These calculated values have been blurred a little, so none is exact.

For the nitrogen-vacancy pair (N(O)–V(O)) in rutile germanium dioxide, the metastable transition level above valence band (+1/0) expected from approximate HSE06 is about 3.12 eV.
Evaluating the segregation energy from the bulk for the Se dopant occupying void site 1, surrounded by 4 Ti and 5 Si atoms, in the film of amorphous-Ti0.50Si0.50-on-Si contact sample 14 with approximate r2SCAN (VASP, relaxed) gives -0.29 eV.
The approximate r²SCAN prediction for the transition level above valence band (+1/0) of the vacancy-hydrogen pair (V(Ge)–H(i)) in quartz-type germanium dioxide (remark: v_Ge–H_i(+1) can rearrange into a lower defect; v_Ge–H_i can rearrange into a lower defect) is 0.95 eV.
System: InAs0.3125P0.6875/InP on InP(001); functional: approximate HSE06 + SOC; electron barrier from the first layer into the second: about 0.12 eV.
The value we adopt for the approximate HSE06 transition level above valence band (0/-1) of the magnesium-tungsten pair (Mg(Hf)–W(Hf)) in ordered Hf0.5Zr0.5O2 (Pc, No. 7, an ordered alloy) is 2.88 eV.
With exchange and correlation described by approximate HSE06, the metastable transition level above valence band (-1/-2) for Al on Mg's site next to B on Mg's site in MgO (Fm-3m) (remark: Al_Mg–B_Mg(-1) has rearranged away from the named sites; Al_Mg–B_Mg can rearrange into a lower defect) is about 6.13 eV.
Result for the nitrogen-silicon pair (N(O)–Si(Y)) in cubic yttrium oxide, approximate HSE06 level, transition level above valence band (+3/+2): 1.84 eV.
Density functional theory with approximate r2SCAN+rVV10 with HSE06 band edges puts the valence offset (film less substrate) for P21/c As2S3(010) on F-43m InP(110) at about -1.31 eV.
Using approximate r2SCAN+rVV10, we find that the work of separation for the Ni (111)/Sr-terminated SrZrO3 (101) interface (remark: this method failed a lab check: a work of adhesion's change between two substrates) is 1.36 J/m².
The approximate HSE06 prediction for the binding energy (positive if they attract) (Pt_Si(-1) + S_Si(0) + e⁻ → Pt_Si–S_Si(-2)) of the platinum-sulfur pair (Pt(Si)–S(Si)) in diamond cubic silicon is 2.0 eV.
Modelling the aluminum-silicon pair (Al(Zn)–Si(Zn)) in B4 zinc oxide with approximate HSE06, one finds that the binding energy (positive if they attract) (between neutral defects) is about -1.40 eV.
